Approximate values from a learned model for materials that may not exist (not calculations)

Calculations on Ba3SrMg3Cu5Si2 (P63/m, No. 176) with ML-r2SCAN yield an imaginary part of the interband dielectric function at 1.5 eV of 18.7.
Calculations on Sc8Co7Ni12Ge8 (Pbca, No. 61) with ML-r2SCAN yield an imaginary part of the interband dielectric function at 1.5 eV of 30.9.
Calculations on Ti4YSiN2 (P-6m2) with ML-r2SCAN yield an imaginary part of the interband dielectric function at 1.5 eV of 23.6.
Calculations on Mg4AgTa (C2/m) with ML-r2SCAN yield an imaginary part of the interband dielectric function at 1.5 eV of 32.0.
With ML-r2SCAN, we obtain for Pt4Nb3W2 (C2/m) an imaginary part of the interband dielectric function at 1.5 eV of 38.9.
With ML-r2SCAN, we obtain for RaNi4Ge6 (I-42m) an imaginary part of the interband dielectric function at 1.5 eV of 25.6.
Calculations on Ta5Ir4Au (P4/mmm) with ML-r2SCAN yield an imaginary part of the interband dielectric function at 1.5 eV of 11.9.
Calculations on Zr4Te3B (I4/mmm, No. 139) with ML-r2SCAN yield an imaginary part of the interband dielectric function at 1.5 eV of 14.2.